| Compound | Space group | Method | Largest principal value of ω_p [eV] |
|---|---|---|---|
| Rh4PdPt4 | I4/mmm | ML-r²SCAN | 6.41 |
| Cr1 Ge3 Sm1 | P6₃/mmc, No. 194 | ML-r²SCAN | 2.29 |